Subject: P0.63Ga0.37 ML-estimated band gap E_g
Hi, the value is 1.23 eV.
// InHoSe3: ML-estimated forbidden gap is 2.25 electron volts
In0.31Ga0.69P is known to have a room-temperature ML-estimated fundamental gap of 2.21 electron volts.
As a reference point, ErLiS2 (R-3m) has an ML-estimated band gap energy of 3.57 electron volts.